A fitted model's guesses.

Formula  Symmetry  Method  CBM effective mass [m_e]
NbKTe$_{2}$  No. 8  ML-r2SCAN+rVV10  0.78
Y$_{3}$K$_{3}$TeS$_{8}$  No. 166  ML-r2SCAN+rVV10  0.60
C5H4O2Br4  P-1  ML-r2SCAN+rVV10  4.0
Rb$_{7}$K$_{4}$CsAs$_{8}$Cl$_{36}$  No. 12  ML-r2SCAN+rVV10  1.19
Ca4GeS6  Cc  ML-r²SCAN  0.86
RhBaF$_{5}$  No. 15  ML-r²SCAN  2.12
Sr(AsF3)(AsF6)2  P212121  ML-r²SCAN  3.3
CuHfO3  R-3c  ML-r²SCAN  3.7
ReNaSiO$_{6}$  No. 15  ML-r²SCAN  3.7
C20H16Br2CuN8O8  P-1  ML-r2SCAN+rVV10  21.0
V$_{2}$CaO$_{4}$  No. 88  ML-r2SCAN+U  14.0
Ba3Y2Zn4O10  P-1  ML-r²SCAN  0.44
C$_{9}$H$_{18}$S$_{2}$Te  No. 4  ML-r2SCAN+rVV10  3.1
Pa2AlInO8  I41/a  ML-r²SCAN  10.9
C$_{6}$H$_{6}$NI  No. 11  ML-r2SCAN+rVV10  3.6
C$_{40}$H$_{32}$V$_{2}$O$_{2}$  No. 5  ML-r2SCAN+rVV10  12.2